Calculated results with some random noise added

Task: estimate the approximate DFT-r2SCAN result for N hopping between interstitial positions in monoclinic hafnia (charge state +3).
Answer: 2D migration barrier in the (1 0 0) plane 1.68 eV

Task: estimate the approximate DFT-HSE06 result for a defect pair of Al replacing Zr and Al replacing Zr (AlZr–AlZr) in ordered Hf<sub>0.5</sub>Zr<sub>0.5</sub>O<sub>2</sub> (No. 7) (ordered alloy structure).
Answer: pair binding energy for n-type limit, E<sub>F</sub> = E<sub>c</sub> (positive = bound) 0.03 eV

Q: What does approximate DFT-HSE06 give for a defect pair of Zr replacing Ga and Li replacing Ga (ZrGa–LiGa) in β-gallium(III) oxide?
A: The pair binding energy for Li<sub>Ga</sub><sup>+</sup> + Zr<sub>Ga</sub><sup>+</sup> -> (Li<sub>Ga</sub>–Zr<sub>Ga</sub>)<sup>2+</sup> (positive = bound) is -0.52 eV.

Q: What does approximate DFT-HSE06 give for Na on Cu's site next to a vacancy of Cu in Cu2O (Pn-3m)?
A: The pair binding energy for E<sub>F</sub> = E<sub>v</sub> + E<sub>g</sub>/2 (positive = bound) is 1.04 eV.

Task: estimate the approximate DFT-HSE06 result for a defect pair of a H interstitial defect and a native C interstitial (H<sub>i</sub>–C<sub>i</sub>) in diamond (carbon).
Answer: acceptor ionization energy (0/−) 4.03 eV

Q: What does approximate DFT-HSE06 give for a defect pair of Zn replacing In and Mg replacing In (ZnIn–MgIn) in zinc-blende indium phosphide?
A: The trap level E<sub>t</sub> − E<sub>v</sub> (0/2−) is 0.1 eV.

Task: estimate the approximate DFT-HSE06 result for a defect pair of a H interstitial defect and an O vacancy (H<sub>i</sub>–V<sub>O</sub>) in sinoite (disilicon dinitride oxide).
Answer: pair binding energy for V<sub>O</sub><sup>-</sup> + H<sub>i</sub><sup>-</sup> -> (V<sub>O</sub>–H<sub>i</sub>)<sup>2-</sup> (positive = bound) 0.7 eV

Q: What does approximate DFT-HSE06 give for a defect pair of an In vacancy and F replacing O (VIn–FO) in cubic indium(III) oxide (remark: the host may rearrange around F_O–v_In(+2); the host may rearrange around F_O–v_In(+1))?
A: The trap level E<sub>t</sub> − E<sub>v</sub> (2+/+) is 0.53 eV.

Task: estimate the approximate DFT-HSE06 result for a defect pair of Sn replacing Si and C replacing Si (SnSi–CSi) in alpha-quartz silica (No. 154) (remark: the host may rearrange around C_Si–Sn_Si(-2)).
Answer: pair binding energy for C<sub>Si</sub><sup>0</sup> + Sn<sub>Si</sub><sup>-</sup> + e⁻ -> (C<sub>Si</sub>–Sn<sub>Si</sub>)<sup>2-</sup> (positive = bound) 2.35 eV

Q: What does approximate DFT-HSE06 give for a defect pair of a F interstitial defect and Si replacing Ga (F<sub>i</sub>–Si<sub>Ga</sub>) in wurtzite gallium nitride (remark: Si_Ga–F_i(+2) can rearrange into a lower defect; F_i can rearrange into a lower defect)?
A: The pair binding energy for Si<sub>Ga</sub><sup>+</sup> + F<sub>i</sub><sup>+</sup> -> (Si<sub>Ga</sub>–F<sub>i</sub>)<sup>2+</sup> (positive = bound) is -0.39 eV.

Task: estimate the approximate DFT-HSE06 result for a defect pair of C replacing S and C replacing S (CS–CS) in 2H-tungsten disulfide (No. 194).
Answer: acceptor ionization energy (0/−) 0.4 eV

Task: estimate the approximate DFT-HSE06 result for a defect pair of a Si vacancy and B replacing Ge (VSi–BGe) in zinc-blende Si<sub>0.5</sub>Ge<sub>0.5</sub> (No. 216) (ordered alloy structure).
Answer: pair binding energy for B<sub>Ge</sub><sup>-</sup> + V<sub>Si</sub><sup>-</sup> -> (B<sub>Ge</sub>–V<sub>Si</sub>)<sup>2-</sup> (positive = bound) -0.31 eV

Q: What does approximate DFT-HSE06 give for Hf on Al's site next to N on O's site in α-Al2O3 (R-3c)?
A: The trap level E<sub>t</sub> − E<sub>v</sub> (−/2−) is 7.65 eV.

Q: What does approximate DFT-HSE06 give for a defect pair of N replacing O and N replacing O (NO–NO) in cubic scandia?
A: The pair binding energy for N<sub>O</sub><sup>0</sup> + N<sub>O</sub><sup>+</sup> -> (N<sub>O</sub>–N<sub>O</sub>)<sup>+</sup> (positive = bound) is 3.36 eV.

Task: estimate the approximate DFT-HSE06 result for W migration by the interstitial mechanism in La2O3 (P-3m1) (hexagonal, charge +6).
Answer: 2D migration barrier in the (0 0 1) plane 2.22 eV

Task: estimate the approximate DFT-HSE06 result for P on C's site next to S on C's site in 4H-SiC (P63mc).
Answer: pair binding energy for E<sub>F</sub> = E<sub>v</sub> + E<sub>g</sub>/2 (positive = bound) -1.56 eV

Q: What does approximate DFT-HSE06 give for a defect pair of Ge replacing Si and Ge replacing Si (GeSi–GeSi) in beta-silicon nitride (No. 176)?
A: The trap level E<sub>t</sub> − E<sub>v</sub> (0/2−) is 4.74 eV.

Q: What does approximate DFT-HSE06 give for Au migration by the interstitial mechanism in ZnSe (F-43m) (zinc-blende, charge +1)?
A: The 3D migration barrier is 0.36 eV.

Q: What does approximate DFT-HSE06 give for B hopping between interstitial positions in α-quartz germania (charge state +3) (remark: r2SCAN's barrier changed by +0.32 eV from the smaller supercell to the larger, so it may not be converged in the cell's size)?
A: The ΔE<sub>m</sub> ([0 0 1] direction) is 0.91 eV.

Q: What does approximate DFT-HSE06 give for P on Se's site next to a vacancy of Se in 2H-WSe2 (P63/mmc) (remark: P_Se–v_Se(-2) has its parts in two layers)?
A: The pair binding energy for P<sub>Se</sub><sup>-</sup> + V<sub>Se</sub><sup>-</sup> -> (P<sub>Se</sub>–V<sub>Se</sub>)<sup>2-</sup> (positive = bound) is -0.08 eV.

Q: What does approximate DFT-HSE06 give for F on O's site next to a vacancy of Ti in rutile TiO2 (P42/mnm) (remark: sensitive to the host's soft mode; the host may rearrange around F_O–v_Ti(0); F_O–v_Ti can rearrange into a lower defect; the host may rearrange around v_Ti(0))?
A: The pair binding energy for neutral defects (positive = bound) is 2.29 eV.

Task: estimate the approximate DFT-HSE06 result for Ga on Mg's site next to Ti on Mg's site in MgO (Fm-3m).
Answer: pair binding energy for Ga<sub>Mg</sub><sup>+</sup> + Ti<sub>Mg</sub><sup>0</sup> -> (Ga<sub>Mg</sub>–Ti<sub>Mg</sub>)<sup>+</sup> (positive = bound) -0.05 eV

Task: estimate the approximate DFT-HSE06 result for a defect pair of a Hf vacancy and a Si-on-Hf antisite defect (VHf–SiHf) in hafnium silicate (No. 141) (remark: the host may rearrange around Si_Hf–v_Hf(+1); the host may rearrange around v_Hf(+1)).
Answer: pair binding energy for Si<sub>Hf</sub><sup>0</sup> + V<sub>Hf</sub><sup>+</sup> -> (Si<sub>Hf</sub>–V<sub>Hf</sub>)<sup>+</sup> (positive = bound) 1.92 eV

Q: What does approximate DFT-HSE06 give for Pt migration by the interstitial mechanism in YOF (R-3m) (rhombohedral, charge +2) (remark: In r2SCAN the search met a form with two or more host atoms on other elements' sites, 2.5 eV under the path's top; The r2SCAN search in 96 sites also met a path whose top is at only about 2.0 eV)?
A: The 2D migration barrier in the (0 0 1) plane is 2.57 eV.

Task: estimate the approximate DFT-r2SCAN result for vacancy-assisted diffusion of substitutional vanadium on Ir sites in fcc iridium.
Answer: 3D migration barrier 2.6 eV

Q: What does approximate DFT-HSE06 give for a defect pair of a N interstitial defect and a C substitutional (N<sub>i</sub>–C<sub>Si</sub>) in diamond cubic silicon?
A: The pair binding energy for C<sub>Si</sub><sup>0</sup> + N<sub>i</sub><sup>-</sup> -> (C<sub>Si</sub>–N<sub>i</sub>)<sup>-</sup> (positive = bound) is 0.58 eV.

Task: estimate the approximate DFT-HSE06 result for a defect pair of a H interstitial defect and Ag replacing Zn (H<sub>i</sub>–Ag<sub>Zn</sub>) in zincite (zinc oxide).
Answer: pair binding energy for Ag<sub>Zn</sub><sup>0</sup> + H<sub>i</sub><sup>+</sup> -> (Ag<sub>Zn</sub>–H<sub>i</sub>)<sup>+</sup> (positive = bound) 0.41 eV

Q: What does approximate DFT-HSE06 give for W on In's site next to a vacancy of In in InGaZnO4 (P2/m) (an ordered alloy)?
A: The acceptor ionization energy (0/−) is 2.72 eV.

Task: estimate the approximate DFT-HSE06 result for a defect pair of an In vacancy and Sn replacing In (VIn–SnIn) in CuAu-type In<sub>0.5</sub>Ga<sub>0.5</sub>As (ordered alloy structure) (remark: Sn_In–v_In can rearrange into a lower defect; v_In can rearrange into a lower defect).
Answer: pair binding energy for Sn<sub>In</sub><sup>+</sup> + V<sub>In</sub><sup>2-</sup> -> (Sn<sub>In</sub>–V<sub>In</sub>)<sup>-</sup> (positive = bound) 0.71 eV

Q: What does approximate DFT-HSE06 give for a defect pair of a native O interstitial and a native O interstitial (O<sub>i</sub>–O<sub>i</sub>) in cubic yttria (remark: O_i–O_i(-4) is lower with its parts further apart)?
A: The pair binding energy for O<sub>i</sub><sup>2-</sup> + O<sub>i</sub><sup>2-</sup> -> (O<sub>i</sub>–O<sub>i</sub>)<sup>4-</sup> (positive = bound) is -1.11 eV.

Q: What does approximate DFT-HSE06 give for a defect pair of Ca replacing Al and Be replacing Al (CaAl–BeAl) in 2H-aluminum nitride (remark: the host may rearrange around Be_Al–Ca_Al(+2); the host may rearrange around Be_Al–Ca_Al(+1))?
A: The trap level E<sub>t</sub> − E<sub>v</sub> (2+/+) is -0.46 eV.

Q: What does approximate DFT-HSE06 give for a defect pair of an O vacancy and F replacing O (VO–FO) in romarchite (tin monoxide)?
A: The pair binding energy for F<sub>O</sub><sup>+</sup> + V<sub>O</sub><sup>0</sup> -> (F<sub>O</sub>–V<sub>O</sub>)<sup>+</sup> (positive = bound) is -0.06 eV.